Estimates for ideal, clean interfaces

formula; functional; remark; interfacial work of separation [J/m^2]
P3̄m1 Ni₂In₃ (101̄0) on R3̄m Ca₂AsI (0001); ML-r2SCAN+rVV10; this method failed a lab check: work of separation; 0.34
R3m Sb2TeSe2(0001) on R-3c NdAlO3(0001); ML-r2SCAN+rVV10; -; 0.33
Fm3̄m Ar (100) on Fm3̄m KCl (100); ML-r2SCAN+rVV10; -; 0.06
R3̄m Bi (011̄5) on P4/nmm LaCuOS (101); ML-r2SCAN+rVV10; this method failed a lab check: work of separation; 0.49
Pnma Ni₂Si (001) on P6/mmm VB₂ (101̄2); ML-r2SCAN+rVV10; -; 4.41
Pm3̄m FeNi₃ (111) on P6₃/mmc Pt₂B (101̄0); ML-r2SCAN+rVV10; -; 3.99
P42/mnm CrO2(110) on Imma Zn2SnO4(100) [spinel (110)]; ML-r2SCAN+rVV10; this method failed a lab check: work of separation; 1.68
Pm3̄m NdCd (111) on P6₃/mmc Co (0001); ML-r2SCAN+rVV10; -; 2.92
P6₃/mmc Tc (0001) on P2₁/m MoTe₂ (001); ML-r2SCAN+rVV10; -; 1.72
P6₃/mmc Co (101̄0) on R3̄m MgAl₂Se₄ (0001); ML-r2SCAN+rVV10; this method failed a lab check: work of separation; 0.51
P6/mmm SrPd5(10-10) on R-3m Tl2O(0001); ML-r2SCAN+rVV10; this method failed a lab check: work of separation; 1.63
Fm3̄m Ni (111) on I4/mcm CoSn₂ (100); ML-r2SCAN+rVV10; -; 2.39